Approximate values from a learned model.

Q: What does ML-HSE06 with spin–orbit coupling give for the Sn0.125Ge0.875/Si0.71875Ge0.1875Sn0.09375 interface, (110) orientation, at the in-plane lattice constant of GaAs (remark: this method failed a lab check)?
A: The electron barrier from the first layer into the second is -0.04 eV.

Q: What does ML-HSE06 with spin–orbit coupling give for the Al0.75In0.25Sb/GaAs interface, (110) orientation, at the in-plane lattice constant of Ge (remark: this method failed a lab check)?
A: The electron barrier from the first layer into the second is 0.27 eV.

Task: estimate the ML-HSE06 with spin–orbit coupling result for the Zn0.6875Mg0.3125O/AlN interface, (0001) orientation, at the in-plane lattice constant of GaN (remark: this method failed a lab check).
Answer: electron barrier from the first layer into the second 1.31 eV

Q: What does ML-HSE06 with spin–orbit coupling give for the GaAs/AlSb0.875As0.125 interface, (001) orientation, at the in-plane lattice constant of InP (remark: this method failed a lab check)?
A: The electron barrier from the first layer into the second is 0.64 eV.

Q: What does ML-HSE06 with spin–orbit coupling give for the InSb0.125As0.875/In0.125Al0.0625Ga0.8125As0.6875Sb0.3125 interface, (110) orientation, at the in-plane lattice constant of GaSb (remark: this method failed a lab check)?
A: The electron barrier from the first layer into the second is 0.11 eV.

Q: What does ML-HSE06 with spin–orbit coupling give for the ZnTe0.5625S0.4375/GaAs interface, (001) orientation, at the in-plane lattice constant of GaAs (remark: this method failed a lab check)?
A: The electron barrier from the first layer into the second is -0.46 eV.

Q: What does ML-HSE06 with spin–orbit coupling give for the Ga0.5In0.5As/Al0.25In0.75P interface, (001) orientation, at the in-plane lattice constant of GaAs (remark: this method failed a lab check)?
A: The electron barrier from the first layer into the second is 0.57 eV.

Q: What does ML-HSE06 with spin–orbit coupling give for the CdSe/In0.5Al0.5As0.75Sb0.25 interface, (110) orientation, at the in-plane lattice constant of InAs (remark: this method failed a lab check)?
A: The electron barrier from the first layer into the second is 0.39 eV.

Task: estimate the ML-HSE06 with spin–orbit coupling result for In0.25Ga0.75Sb/GaSb on GaP(001) (remark: this method failed a lab check).
Answer: electron barrier from the first layer into the second 0.16 eV

Q: What does ML-HSE06 with spin–orbit coupling give for the Ga0.25In0.75P/In0.6875Ga0.3125As0.375P0.625 interface, (110) orientation, at the in-plane lattice constant of GaAs (remark: this method failed a lab check)?
A: The electron barrier from the first layer into the second is -0.14 eV.

Task: estimate the ML-HSE06 with spin–orbit coupling result for the In0.375Ga0.625As0.8125P0.1875/In0.25Al0.5625Ga0.1875As interface, (110) orientation, at the in-plane lattice constant of GaAs (remark: this method failed a lab check).
Answer: electron barrier from the first layer into the second 0.38 eV

Task: estimate the ML-HSE06 with spin–orbit coupling result for the CdTe0.6875Se0.3125/In0.6875Al0.3125As0.8125Sb0.1875 interface, (001) orientation, at the in-plane lattice constant of InSb (remark: this method failed a lab check).
Answer: electron barrier from the first layer into the second -0.48 eV

Task: estimate the ML-HSE06 with spin–orbit coupling result for In0.5625Al0.1875Ga0.25As0.8125P0.1875/InP on GaAs(001) (remark: this method failed a lab check).
Answer: electron barrier from the first layer into the second -0.01 eV

Task: estimate the ML-HSE06 with spin–orbit coupling result for the AlSb0.1875P0.8125/In0.1875Al0.75Ga0.0625As0.6875Sb0.3125 interface, (001) orientation, at the in-plane lattice constant of AlAs0.75P0.25 (remark: this method failed a lab check).
Answer: electron barrier from the first layer into the second 0.25 eV

Q: What does ML-HSE06 with spin–orbit coupling give for the Cd0.3125Zn0.6875Se/Zn0.75Cd0.1875Mg0.0625Se interface, (001) orientation, at the in-plane lattice constant of Zn0.875Cd0.125Se (remark: this method failed a lab check)?
A: The electron barrier from the first layer into the second is 0.13 eV.

Q: What does ML-HSE06 with spin–orbit coupling give for the Ge/AlP0.0625As0.9375 interface, (001) orientation, at the in-plane lattice constant of GaAs (remark: this method failed a lab check)?
A: The electron barrier from the first layer into the second is -0.05 eV.

Q: What does ML-HSE06 with spin–orbit coupling give for the AlSb0.5625P0.4375/Sn0.03125Si0.96875 interface, (001) orientation, at the in-plane lattice constant of GaAs (remark: this method failed a lab check)?
A: The electron barrier from the first layer into the second is -0.39 eV.

Q: What does ML-HSE06 with spin–orbit coupling give for the GaAs/GaSb0.0625As0.9375 interface, (001) orientation, at the in-plane lattice constant of GaAs (remark: this method failed a lab check)?
A: The electron barrier from the first layer into the second is -0.05 eV.

Task: estimate the ML-HSE06 with spin–orbit coupling result for the In0.9375Al0.0625As0.1875P0.8125/In0.0625Al0.5625Ga0.375As0.375Sb0.625 interface, (110) orientation, at the in-plane lattice constant of InP (remark: this method failed a lab check).
Answer: electron barrier from the first layer into the second 0.64 eV

Task: estimate the ML-HSE06 with spin–orbit coupling result for the Ga0.4375Al0.5625As/GaP0.125As0.875 interface, (110) orientation, at the in-plane lattice constant of In0.75Ga0.25P (remark: this method failed a lab check).
Answer: electron barrier from the first layer into the second -0.51 eV

Q: What does ML-HSE06 with spin–orbit coupling give for the In0.5Al0.1875Ga0.3125As/Al0.9375In0.0625As interface, (001) orientation, at the in-plane lattice constant of In0.75Al0.25As (remark: this method failed a lab check)?
A: The electron barrier from the first layer into the second is 0.54 eV.

Task: estimate the ML-HSE06 with spin–orbit coupling result for Al0.25Ga0.75As0.75Sb0.25/Hg0.375Zn0.625S on Si0.75Ge0.25(110) (remark: this method failed a lab check).
Answer: electron barrier from the first layer into the second -0.60 eV

Q: What does ML-HSE06 with spin–orbit coupling give for the InP0.25As0.75/GaSb0.5As0.5 interface, (110) orientation, at the in-plane lattice constant of InP (remark: this method failed a lab check)?
A: The electron barrier from the first layer into the second is 0.43 eV.

Q: What does ML-HSE06 with spin–orbit coupling give for the AlAs0.0625P0.6875Sb0.25/Ge0.53125Si0.46875 interface, (110) orientation, at the in-plane lattice constant of Ge (remark: this method failed a lab check)?
A: The electron barrier from the first layer into the second is 0.06 eV.

Task: estimate the ML-HSE06 with spin–orbit coupling result for InAs0.9375P0.0625/GaSb on InAs0.3125Sb0.6875(001) (remark: this method failed a lab check).
Answer: electron barrier from the first layer into the second 0.68 eV

Task: estimate the ML-HSE06 with spin–orbit coupling result for InN/Zn0.5Mg0.5Se0.5Te0.5 on InP(001) (remark: this method failed a lab check).
Answer: electron barrier from the first layer into the second 1.51 eV

Q: What does ML-HSE06 with spin–orbit coupling give for Hg0.0625Cd0.1875Mg0.75Se/In0.375Al0.625As on InP(001) (remark: this method failed a lab check)?
A: The electron barrier from the first layer into the second is 0.17 eV.

Task: estimate the ML-HSE06 with spin–orbit coupling result for the In0.5625Al0.4375As0.125P0.875/Ge interface, (001) orientation, at the in-plane lattice constant of Si (remark: this method failed a lab check).
Answer: electron barrier from the first layer into the second 0.07 eV

Task: estimate the ML-HSE06 with spin–orbit coupling result for the Ga0.875In0.125N/In0.25Al0.6875Ga0.0625N interface, (10−10) orientation, at the in-plane lattice constant of GaN (remark: this method failed a lab check).
Answer: electron barrier from the first layer into the second 0.34 eV

Task: estimate the ML-HSE06 with spin–orbit coupling result for the InAs/In0.25Al0.6875Ga0.0625As interface, (001) orientation, at the in-plane lattice constant of InP (remark: this method failed a lab check).
Answer: electron barrier from the first layer into the second 0.96 eV

Task: estimate the ML-HSE06 with spin–orbit coupling result for the Ga0.9375In0.0625As/InP0.75As0.25 interface, (001) orientation, at the in-plane lattice constant of GaAs (remark: this method failed a lab check).
Answer: electron barrier from the first layer into the second -0.17 eV

Task: estimate the ML-HSE06 with spin–orbit coupling result for the GaAs/Al0.125In0.875P interface, (001) orientation, at the in-plane lattice constant of In0.49Ga0.51As (remark: this method failed a lab check).
Answer: electron barrier from the first layer into the second 0.23 eV